Predictions of a model fitted to DFT for real and hypothetical materials:

LiGeCu (Imm2) by ML-r²SCAN => single-crystal elastic constant C44 43.3 GPa
Sr3Ti2O7 (Fmm2) by ML-r²SCAN => single-crystal elastic constant C44 74.8 GPa
Ba2CaCuV2Br14 (C2/c) by ML-r2SCAN+U => single-crystal elastic constant C44 11.7 GPa
Ta4Mo3In (Pmmm) by ML-r²SCAN => single-crystal elastic constant C44 78.4 GPa
Zr3YPtAuZn3 (P-6) by ML-r²SCAN => single-crystal elastic constant C44 60.1 GPa
Mg33Ni2Bi3 (P63mc) by ML-r²SCAN => single-crystal elastic constant C44 23.4 GPa
Sr2MgAsN (Cmc21) by ML-r2SCAN+rVV10 => single-crystal elastic constant C44 36.1 GPa
Al14SnBi (P4/mmm) by ML-r²SCAN => single-crystal elastic constant C44 19.3 GPa
Ta3Ti3B4 (Amm2) by ML-r²SCAN => single-crystal elastic constant C44 182.5 GPa
TaNbInC (P-3m1) by ML-r²SCAN => single-crystal elastic constant C44 120.0 GPa
RbKPaCl6 (P-31c) by ML-r2SCAN+rVV10 => single-crystal elastic constant C44 6.8 GPa
Ba2Ge6Si3 (P-62m) by ML-r²SCAN => single-crystal elastic constant C44 39.0 GPa
ZnThP (R3m) by ML-r²SCAN => single-crystal elastic constant C44 45.2 GPa
VFe2Cu12Ag2 (P4/mmm) by ML-r²SCAN => single-crystal elastic constant C44 79.7 GPa
Ti2BAs (P63/mmc) by ML-r²SCAN => single-crystal elastic constant C44 138.3 GPa
Ba2MnO5 (P4/mmm) by ML-r²SCAN => single-crystal elastic constant C44 23.7 GPa
Co6Ir7Ga16 (Fm-3m) by ML-r²SCAN => single-crystal elastic constant C44 84.3 GPa
MnFe3Mg4 (I4/mmm) by ML-r²SCAN => single-crystal elastic constant C44 65.5 GPa
Mn3CrP6Ce2O24 (P1) by ML-r2SCAN+U => single-crystal elastic constant C44 45.3 GPa
Cu2ZnSiPoSe3 (Cm) by ML-r²SCAN => single-crystal elastic constant C44 37.9 GPa
Sr4NiSN2 (Ima2) by ML-r²SCAN => single-crystal elastic constant C44 24.6 GPa
AlInCu8Ni2 (P-1) by ML-r²SCAN => single-crystal elastic constant C44 59.3 GPa
CrNbO4 (C2/m) by ML-r2SCAN+U => single-crystal elastic constant C44 62.3 GPa
Nb3RuCo2 (P4/mmm) by ML-r²SCAN => single-crystal elastic constant C44 81.7 GPa